Output of a DFT surrogate (not first-principles results):

ML-r²SCAN run on MnNdGeH (P4/nmm) finished: cohesive energy = 4.1 eV/atom
ML-r²SCAN run on IrRh5V4 (C2/m) finished: Debye temperature = 463 K
ML-r²SCAN+rVV10 run on bcc molybdenum (110)/CsCl-type YbPd (110) finished: contact potential = 1.4 eV
ML-r²SCAN run on Sn2AlCu (C2/m) finished: cohesive energy = 3.4 eV/atom
ML-r²SCAN+rVV10 run on P-4m2 HgCdTe2(100) [zincblende (110)] on I-42d CuGaS2(110) finished: shortest distance across = 2.6 Å
ML-r²SCAN+rVV10 and r²SCAN run on Te2SO7 (Pmn21) finished: elastic constant (C13) = 26 GPa
ML-r²SCAN run on ordered Zr0.5Ti1.5CS (P3m1) finished: interband ε2 (1 eV) = 38
ML-r²SCAN+rVV10 run on cubic Nb3Pt (100)/cubic TiW (111) [bcc (111)] finished: shortest distance across = 2.5 Å
ML-r²SCAN run on Al5Er2BN8 (I213) finished: isochoric specific heat at 298 K = 0.43 J/(g K)
ML-HSEsol run on ZrSc2O5 (Pnma) finished: estimated least direct gap = 4.5 eV
ML-r²SCAN run on PdMnNiTa (Pmmm) finished: interband ε2 (5 eV) = 9
ML-r²SCAN run on SrNp(PO4)2 (C2) finished: elastic constant (C11) = 138 GPa